- MgTe/Hg0.5625Mg0.4375Te on CdTe(001): ML-HSE06+SOC (remark: this method failed a lab check) Ev(MgTe) - Ev(Hg0.5625Mg0.4375Te) -0.7 eV
- Hg0.125Zn0.875S0.1875Se0.8125/AlAs0.875P0.125 heterostructure, pseudomorphic on GaAs(001): ML-HSE06+SOC (remark: this method failed a lab check) Ev(Hg0.125Zn0.875S0.1875Se0.8125) - Ev(AlAs0.875P0.125) -0.3 eV
- GaP0.1875Sb0.8125/In0.8125Ga0.1875P heterostructure, pseudomorphic on InP(001): ML-HSE06+SOC (remark: this method failed a lab check) Ev(GaP0.1875Sb0.8125) - Ev(In0.8125Ga0.1875P) 1.0 eV
- In0.125Ga0.875As0.5P0.5/Ge0.96875Sn0.03125 heterostructure, pseudomorphic on GaAs(001): ML-HSE06+SOC (remark: this method failed a lab check) Ev(In0.125Ga0.875As0.5P0.5) - Ev(Ge0.96875Sn0.03125) -0.8 eV
- In0.625Ga0.375As0.625Sb0.375/Al0.6875Ga0.3125As on InP(001): ML-HSE06+SOC (remark: this method failed a lab check) Ev(In0.625Ga0.375As0.625Sb0.375) - Ev(Al0.6875Ga0.3125As) 0.7 eV
- Al0.5625Ga0.4375Sb/Cd0.875Mg0.125S0.6875Se0.3125 heterostructure, pseudomorphic on InP0.8125Sb0.1875(001): ML-HSE06+SOC (remark: this method failed a lab check) Ev(Al0.5625Ga0.4375Sb) - Ev(Cd0.875Mg0.125S0.6875Se0.3125) 1.8 eV
- In0.625Ga0.375As/Zn0.3125Mg0.6875Se heterostructure, pseudomorphic on InP(001): ML-HSE06+SOC (remark: this method failed a lab check) Ev(In0.625Ga0.375As) - Ev(Zn0.3125Mg0.6875Se) 1.5 eV
- Ge/AlP0.75Sb0.25 on GaAs(001): ML-HSE06+SOC (remark: this method failed a lab check) Ev(Ge) - Ev(AlP0.75Sb0.25) 1.0 eV
- Zn0.5Mg0.5S0.125Se0.875/In0.25Al0.375Ga0.375As heterostructure, pseudomorphic on InP(001): ML-HSE06+SOC (remark: this method failed a lab check) Ev(Zn0.5Mg0.5S0.125Se0.875) - Ev(In0.25Al0.375Ga0.375As) -1.2 eV
- ZnS0.25Se0.4375Te0.3125/AlAs0.875P0.125 on GaAs(110): ML-HSE06+SOC (remark: this method failed a lab check) Ev(ZnS0.25Se0.4375Te0.3125) - Ev(AlAs0.875P0.125) 0.0 eV
- GaAs0.9375Sb0.0625/Al0.3125Ga0.6875As heterostructure, pseudomorphic on GaAs(001): ML-HSE06+SOC (remark: this method failed a lab check) Ev(GaAs0.9375Sb0.0625) - Ev(Al0.3125Ga0.6875As) 0.3 eV
- Hg0.5Mg0.5Te/CdSe heterostructure, pseudomorphic on Zn0.25Mg0.75Te(001): ML-HSE06+SOC (remark: this method failed a lab check) Ev(Hg0.5Mg0.5Te) - Ev(CdSe) 0.6 eV
- In0.1875Al0.625Ga0.1875As0.5P0.5/In0.375Al0.5625Ga0.0625As0.125P0.875 heterostructure, pseudomorphic on Ge(110): ML-HSE06+SOC (remark: this method failed a lab check) Ev(In0.1875Al0.625Ga0.1875As0.5P0.5) - Ev(In0.375Al0.5625Ga0.0625As0.125P0.875) 0.2 eV
- In0.9375Ga0.0625As/AlAs0.75Sb0.25 heterostructure, pseudomorphic on GaSb(001): ML-HSE06+SOC (remark: this method failed a lab check) Ev(In0.9375Ga0.0625As) - Ev(AlAs0.75Sb0.25) 0.0 eV
- Ge0.875Sn0.125/Si0.375Ge0.625 heterostructure, pseudomorphic on Si(001): ML-HSE06+SOC (remark: this method failed a lab check) Ev(Ge0.875Sn0.125) - Ev(Si0.375Ge0.625) 0.7 eV
- In0.8125Al0.1875As/MgSe heterostructure, pseudomorphic on MgSe(001): ML-HSE06+SOC (remark: this method failed a lab check) Ev(In0.8125Al0.1875As) - Ev(MgSe) 1.8 eV
- In0.4375Ga0.5625P/In0.0625Ga0.9375P on GaAs(001): ML-HSE06+SOC (remark: this method failed a lab check) Ev(In0.4375Ga0.5625P) - Ev(In0.0625Ga0.9375P) -0.2 eV
- Zn0.3125Cd0.6875Se/GaAs0.8125Sb0.1875 heterostructure, pseudomorphic on InP(001): ML-HSE06+SOC (remark: this method failed a lab check) Ev(Zn0.3125Cd0.6875Se) - Ev(GaAs0.8125Sb0.1875) -1.1 eV
- AlAs0.5625Sb0.4375/In0.4375Al0.5625As heterostructure, pseudomorphic on InAs(110): ML-HSE06+SOC (remark: this method failed a lab check) Ev(AlAs0.5625Sb0.4375) - Ev(In0.4375Al0.5625As) 0.2 eV
- In0.1875Ga0.8125As0.6875Sb0.3125/In0.0625Al0.9375As0.875Sb0.125 on InP(001): ML-HSE06+SOC (remark: this method failed a lab check) Ev(In0.1875Ga0.8125As0.6875Sb0.3125) - Ev(In0.0625Al0.9375As0.875Sb0.125) 0.6 eV
- In0.0625Ga0.9375As0.125P0.875/AlAs heterostructure, pseudomorphic on In0.05Ga0.95As(001): ML-HSE06+SOC (remark: this method failed a lab check) Ev(In0.0625Ga0.9375As0.125P0.875) - Ev(AlAs) 0.3 eV
- In0.5Al0.5P/Zn0.75Cd0.25S0.4375Se0.5625 heterostructure, pseudomorphic on GaSb(001): ML-HSE06+SOC (remark: this method failed a lab check) Ev(In0.5Al0.5P) - Ev(Zn0.75Cd0.25S0.4375Se0.5625) 0.3 eV
- In0.1875Al0.0625Ga0.75As/Si heterostructure, pseudomorphic on GaAs(110): ML-HSE06+SOC (remark: this method failed a lab check) Ev(In0.1875Al0.0625Ga0.75As) - Ev(Si) 0.2 eV
- In0.375Al0.3125Ga0.3125P/AlAs0.75P0.25 heterostructure, pseudomorphic on GaAs(110): ML-HSE06+SOC (remark: this method failed a lab check) Ev(In0.375Al0.3125Ga0.3125P) - Ev(AlAs0.75P0.25) 0.0 eV
- In0.25Al0.375Ga0.375Sb/InAs0.125P0.875 heterostructure, pseudomorphic on InAs(001): ML-HSE06+SOC (remark: this method failed a lab check) Ev(In0.25Al0.375Ga0.375Sb) - Ev(InAs0.125P0.875) 0.8 eV
- AlSb/Al0.0625Ga0.9375Sb on InAs(001): ML-HSE06+SOC (remark: this method failed a lab check) Ev(AlSb) - Ev(Al0.0625Ga0.9375Sb) -0.4 eV
- GaAs0.0625Sb0.9375/In0.1875Ga0.8125As0.5Sb0.5 heterostructure, pseudomorphic on ZnS0.0625Te0.9375(001): ML-HSE06+SOC (remark: this method failed a lab check) Ev(GaAs0.0625Sb0.9375) - Ev(In0.1875Ga0.8125As0.5Sb0.5) 0.2 eV
- Al0.375Ga0.625As0.375P0.625/In0.5Al0.25Ga0.25P heterostructure, pseudomorphic on AlAs0.4375Sb0.5625(001): ML-HSE06+SOC (remark: this method failed a lab check) Ev(Al0.375Ga0.625As0.375P0.625) - Ev(In0.5Al0.25Ga0.25P) 0.3 eV
- Si0.78125Ge0.21875/Si0.4375Ge0.5625 heterostructure, pseudomorphic on Si(110): ML-HSE06+SOC (remark: this method failed a lab check) Ev(Si0.78125Ge0.21875) - Ev(Si0.4375Ge0.5625) -0.4 eV
- GaAs/GaAs0.375Sb0.625 heterostructure, pseudomorphic on In0.25Al0.75As(001): ML-HSE06+SOC (remark: this method failed a lab check) Ev(GaAs) - Ev(GaAs0.375Sb0.625) -0.6 eV
- Si0.03125Ge0.96875/In0.75Ga0.25P heterostructure, pseudomorphic on Si(110): ML-HSE06+SOC (remark: this method failed a lab check) Ev(Si0.03125Ge0.96875) - Ev(In0.75Ga0.25P) 0.9 eV
- AlAs0.9375Sb0.0625/In0.0625Al0.625Ga0.3125As heterostructure, pseudomorphic on Si0.75Ge0.25(001): ML-HSE06+SOC (remark: this method failed a lab check) Ev(AlAs0.9375Sb0.0625) - Ev(In0.0625Al0.625Ga0.3125As) -0.1 eV